Estimates for ideal, clean interfaces

According to ML-predicted r2SCAN+rVV10, Cmcm YSi(010) on I-42d CdSnAs2(110) (remark: this method failed a lab check: work of separation) has a work of separation of 1.58 J m-2.